Estimates for ideal, clean interfaces

AlAs (110) on InGaP2 (112) [zincblende (110)] / ML-r2SCAN+rVV10 / work of separation 1.95 J/m^2